Task: estimate the ML-DFT (r2SCAN) result for ordered MgIn₀.₅Ga₀.₅As₀.₅P₁.₅ in P-1.
Answer: Pugh ratio (K/G) 1.90

Task: estimate the ML-DFT (r2SCAN) result for rubidium tantalum sulfide (RbTa₂S₄) in Amm2.
Answer: Pugh ratio (K/G) 1.74

Q: What does ML-DFT (r2SCAN) give for Ra₂UO₁₀P₂ in P1?
A: The Pugh ratio (K/G) is 2.44.

Q: What does ML-DFT (r2SCAN) give for scandium gold phosphide (Sc₂Au₃P₄) in P2₁/c?
A: The Pugh ratio (K/G) is 3.11.

Task: estimate the ML-DFT (r2SCAN) result for Li₂RhGa₃ intermetallic in P6₃/mmc.
Answer: Pugh ratio (K/G) 1.79

Task: estimate the ML-DFT (r2SCAN) result for Li2BeF4 in Pnma.
Answer: Pugh ratio (K/G) 1.73

Task: estimate the ML-DFT (r2SCAN) result for BaGa3Al in I4mm.
Answer: Pugh ratio (K/G) 1.53

Task: estimate the ML-DFT (r2SCAN) result for Y₃Mg₂Ir₃Al intermetallic in Amm2.
Answer: Pugh ratio (K/G) 2.72

Q: What does ML-DFT (r2SCAN) give for BiCu₆Tl₂Li₈S₁₂ in Pm-3m?
A: The Pugh ratio (K/G) is 2.15.

Q: What does ML-DFT (r2SCAN) give for Ga6CuRu3Au3 in P4/mmm?
A: The Pugh ratio (K/G) is 3.81.

Task: estimate the ML-DFT (r2SCAN) result for ordered YGa₀.₅Al₀.₅O₃ in P2₁/c.
Answer: Pugh ratio (K/G) 1.88

Q: What does ML-DFT (r2SCAN) give for titanium vanadium oxide (TiV₂O₇) in P2₁?
A: The Pugh ratio (K/G) is 1.47.